Estimated by a model fitted to DFT

formula & theory & remark & work of separation [J/m²] \\
\hline
P63/mmc Ti(10-11) on Pm-3m TbMg(100) & surrogate r²SCAN+rVV10 & - & 2.8 \\
Mo2N(001)/RuP2(010) & surrogate r²SCAN+rVV10 & this method failed a lab check: work of separation & 2.81 \\